Approximate values: calculated results with some random noise added.

The approximate r²SCAN result for the E_rel (lowest found at r = 4.51 Å, q = +2, zero at the nearest pair) of Al incorporated on the Y sublattice paired with a vacant O site in cubic Y2O3 is 1.0 eV.
Based on approximate r²SCAN, the E_rel (lowest found at r = 4.37 Å, q = +2, zero at the nearest pair) for O incorporated on the N sublattice paired with Zr incorporated on the Al sublattice in AlN is estimated at about -0.32 eV.
According to approximate r²SCAN, the E_rel (lowest found at r = 4.6 Å, q = -2, zero at the nearest pair) for Al incorporated on the Hf sublattice paired with N incorporated on the O sublattice in monoclinic HfO2 equals about -0.31 eV.
Checked the approximate r²SCAN E_rel (lowest found at r = 4.7 Å, q = 0, zero at the nearest pair) for In incorporated on the Ga sublattice paired with N incorporated on the As sublattice in GaAs and got about 0.20 eV.
For reference, the approximate r²SCAN E_rel (lowest found at r = 4.98 Å, q = -2, zero at the nearest pair) for F incorporated on the O sublattice paired with a vacant In site in bixbyite In2O3 (Ia-3) is about 0.57 eV.
[approximate r²SCAN] The E_rel (lowest found at r = 3.84 Å, q = 0, zero at the nearest pair) for N incorporated on the O sublattice paired with Nb incorporated on the Hf sublattice in m-HfO2 is 0.2 eV.
